# Predictions of a model fitted to DFT for real and hypothetical materials (not first-principles results)

ML-HSE06 hybrid DFT run on hexagonal MnK6Te4 in P63mc finished: high-frequency dielectric constant ε∞ = 3.81
ML-r2SCAN+rVV10 and HSE06 run on Cs2CuI4 in Pnma finished: high-frequency dielectric constant ε∞ = 4.02
ML-HSE06 hybrid DFT run on monoclinic Cu5TiTaGeO10 in P21 finished: high-frequency dielectric constant ε∞ = 4.84
ML-r2SCAN meta-GGA run on cubic CdLa2S4 in Fd-3m finished: electronic dielectric permittivity εel (r2SCAN meta-GGA) = 5.51
ML-HSE06 hybrid DFT run on monoclinic NiPuCaLi2O7 in Pc finished: high-frequency dielectric constant ε∞ = 5.79
ML-HSE06 hybrid DFT run on monoclinic ZrLuO3Br in C2/m finished: high-frequency dielectric constant ε∞ = 3.82
ML-r2SCAN+rVV10 and PBEsol+U run on monoclinic Cd9ZnB2Te7Se6 in Pc finished: high-frequency dielectric constant ε∞ = 8.0
ML-r2SCAN meta-GGA run on KYO2 in Pbcn finished: electronic dielectric permittivity εel (r2SCAN meta-GGA) = 3.35
ML-r2SCAN meta-GGA run on tetragonal BeCa2Ge2O7 in P-421m finished: high-frequency dielectric constant ε∞ = 3.09
ML-HSEsol run on tetragonal In2Sr4Te2S5 in P4/mbm finished: high-frequency dielectric constant ε∞ = 5.77
ML-r2SCAN and r2SCAN+rVV10 run on SrTbAgSe3 in Cmcm finished: high-frequency dielectric constant ε∞ = 6.75
ML-HSE06 hybrid DFT run on Nd3ScZn4B20O40 in P-1 finished: high-frequency dielectric constant ε∞ = 2.88
ML-r2SCANh run on trigonal Ga3ScBa2Te2O12 in P3 finished: high-frequency dielectric constant ε∞ = 3.56
ML-r2SCAN meta-GGA run on monoclinic ThAg3F7 in Cm finished: high-frequency dielectric constant ε∞ = 2.95
ML-r2SCAN meta-GGA run on monoclinic ErLiO2 in C2/c finished: high-frequency dielectric constant ε∞ = 3.58
ML-HSE06 hybrid DFT run on orthorhombic Ga2Bi2BaO7 in Pmn21 finished: high-frequency dielectric constant ε∞ = 3.81
ML-B3LYP run on Y2LaN3 in C2/m finished: high-frequency dielectric constant ε∞ = 8.5
ML-r2SCAN meta-GGA run on Si7PtSe8S8 in P21 finished: electronic dielectric permittivity εel (r2SCAN meta-GGA) = 5.07
ML-r2SCAN meta-GGA run on tetragonal MnCaSe2 in P-4m2 finished: electronic dielectric permittivity εel (r2SCAN meta-GGA) = 4.57
ML-HSE06, on the structure from r2SCAN run on monoclinic ZrRhNaO4 in P21/m finished: ion-clamped dielectric constant from the HSE06 hybrid functional = 4.22
ML-r2SCAN meta-GGA run on monoclinic Ca12Si6SnO26 in C2 finished: high-frequency dielectric constant ε∞ = 3.02
ML-HSE06 hybrid DFT run on Ca6ZrO8 in Fm-3m finished: high-frequency dielectric constant ε∞ = 3.25
ML-HSE06 hybrid DFT run on trigonal Mo2CeCsO8 in P-3m1 finished: high-frequency dielectric constant ε∞ = 2.77
ML-r2SCAN and HSE06 run on tetragonal MoGaCuO5 in P4/nmm finished: high-frequency dielectric constant ε∞ = 4.28